compound  space group  case  functional  remark  result
amorphous Fe0.74P0.1Co0.09La0.07  -  -  ML-r2SCAN  a learned potential made the glass  gravimetric density 7.21 g/cm^3
RhTeCl  C2/m, no. 12  -  ML-r2SCAN+rVV10  without LO-TO splitting  ω_max(Γ) 250 cm⁻¹
Pb(001) on LiTaO3(11−20) (lithium niobate type)  -  -  ML-r2SCAN+rVV10  this method failed a lab check  work of separation 0.37 J/m²
amorphous Te0.49Ge0.33Zn0.18  -  -  ML-r2SCAN+rVV10  a learned potential made the glass  E 32.2 GPa
In4CoIrRh  R3, no. 146  -  ML-r2SCAN  -  ΔH_f -0.20 eV atom⁻¹
Ca3Ag4Al7  Immm  -  ML-r2SCAN  -  bulk modulus 70 GPa
Tb2LuFe6B7O24  P2, no. 3  -  ML-r2SCAN+U and HSE06  -  static dielectric constant ε_0 14.6
Rb2FeCuNi2F12  P-1, no. 2  at 300 K  ML-r2SCAN+U  -  lattice thermal conductivity κ_l in the absence of isotopic disorder 1.68 W/(m·K)
Hf0.8Ga0.2O1.9/Ge gate stack  -  -  ML-r2SCAN with hybrid band edges  a learned potential made the glass; this method failed a lab check  conduction-band offset ΔE_c (insulator relative to the semiconductor) 2.47 eV
Fe2NiP3Ir2W  Fdd2, no. 43  -  ML-r2SCAN  -  G 86 GPa
amorphous Sb0.33Ga0.3As0.23Se0.14  -  -  ML-HSE06  a learned potential made the glass  estimated band gap (tail states excluded) 1.61 eV
La3RuBr3  I4_132, no. 214  (100)-oriented surface  ML-r2SCAN+rVV10  -  electron work function 2.99 eV
NiAs2O4  P42/mbc  -  ML-r2SCAN  without LO-TO splitting  ω_max(Γ) 813 cm⁻¹
Be3Hg2Te5  P6_3/m, no. 176  -  ML-r2SCAN+rVV10  -  electron effective mass m* 0.35 m_e
CaSc2S4  Pnma, no. 62  substitutional Cl impurity at the S site (ClS)  ML-HSE06  further charges may be stable  (1+/0) defect level above the top of the valence band 2.25 eV
Na4Sr3CoB6Ir3S20  R-3m, no. 166  -  ML-r2SCAN  -  electron effective mass m* 2.51 m_e